crystal	method	remark	unrelaxed W_ad [J/m²]
Hf3W on amorphous HfSiO4	ML-r²SCAN	a learned potential made the glass	2.94